Calculated results with some random noise added

With approximate hybrid DFT (HSE06), we obtain for a Ca-for-Hf substitution in baddeleyite-type HfO<sub>2</sub> (remark: the host may rearrange around Ca_Hf(0)) a (0/2-) defect level above the top of the valence band of 1.67 eV.

Calculations on a Ge-for-Si substitution paired with a Ga-for-Si substitution in 4H-SiC with approximate hybrid DFT (HSE06) yield a binding energy of the complex for Fermi energy at the valence band edge (energy released on pairing) of 0.05 eV.

Calculations on a H interstitial defect paired with a C-for-As substitution in GaAs with approximate hybrid DFT (HSE06) yield a binding energy of the complex for (C<sub>As</sub>–H<sub>i</sub>)<sup>×</sup> formed from C<sub>As</sub>′ + H<sub>i</sub><sup>•</sup> (energy released on pairing) of 1.46 eV.

Calculations on an Y-for-La substitution paired with a Ge-for-La substitution in A-La<sub>2</sub>O<sub>3</sub> with approximate hybrid DFT (HSE06) (remark: Ge_La–Y_La(-1) has rearranged away from the named sites; the host may rearrange around Ge_La–Y_La(-1)) yield a (1+/1-) defect level below the bottom of the conduction band of 1.7 eV.